Surrogate-model predictions

cubic LaTe(100) with a cubic YH₂(111) overlayer by ML-estimated r2SCAN+rVV10 → work of separation (WoS) 0.94 J/m²
Pbam Ru5Si3(110) on P4mm BaTiO3(110) by ML-estimated r2SCAN+rVV10 (remark: this method failed a lab check: work of separation) → work of separation (WoS) 1.59 J/m²
Pm-3m Fe4N(111) on P63/mmc Pr(0001) by ML-estimated r2SCAN+rVV10 → work of separation (WoS) 2.83 J/m²
ferroelectric orthorhombic ZrO₂(100) with a cubic HfO₂(110) overlayer by ML-estimated r2SCAN+rVV10 → work of separation (WoS) 1.66 J/m²
tetragonal Si₃Ge(112) [diamond structure (110)] with a tetragonal InGaP₂(112) [zincblende (110)] overlayer by ML-estimated r2SCAN+rVV10 → work of separation (WoS) 2.58 J/m²
Pd(111) on LaOCl(001) (matlockite structure) by ML-estimated r2SCAN+rVV10 (remark: this method failed a lab check: a work of adhesion's change between two substrates) → interfacial cleavage energy 0.72 J/m²
Au(111) on orthorhombic perovskite-structured LaGaO₃(100) by ML-estimated r2SCAN+rVV10 (remark: this method failed a lab check: a work of adhesion's change between two substrates) → interfacial cleavage energy 0.83 J/m²
orthorhombic ScAlN₂(100) [wurtzite (11-20)] with a trigonal CaI₂(0001) overlayer by ML-estimated r2SCAN+rVV10 → work of separation (WoS) 0.37 J/m²
Pu2C3-type Y₂C₃(110) with a cubic HfC(100) overlayer by ML-estimated r2SCAN+rVV10 → work of separation (WoS) 2.13 J/m²
hexagonal Co(0001) with a hexagonal SrAg₅(101̄0) overlayer by ML-estimated r2SCAN+rVV10 → work of separation (WoS) 2.2 J/m²
I4/m Ti5Te4(110) on P42/mnm TiO2(100) by ML-estimated r2SCAN+rVV10 (remark: this method failed a lab check: work of separation) → work of separation (WoS) 0.67 J/m²
Fm-3m Pt(110) on P-4m2 AlInAs2(112) [zincblende (110)] by ML-estimated r2SCAN+rVV10 (remark: this method failed a lab check: work of separation) → work of separation (WoS) 3.14 J/m²
hexagonal BeO(101̄0) with a PbFCl-type BaHCl(001) overlayer by ML-estimated r2SCAN+rVV10 → work of separation (WoS) 0.81 J/m²
Im-3m Ta(100) on F-43m BP(100) by ML-estimated r2SCAN+rVV10 (remark: this method failed a lab check: work of separation) → work of separation (WoS) 5.46 J/m²
hexagonal ZrNi₃(101̄0) with a cubic FeCo(110) overlayer by ML-estimated r2SCAN+rVV10 → work of separation (WoS) 4.3 J/m²
α-B₆O(011̄2) with a fcc Cu(100) overlayer by ML-estimated r2SCAN+rVV10 (remark: this method failed a lab check: work of separation) → work of separation (WoS) 2.92 J/m²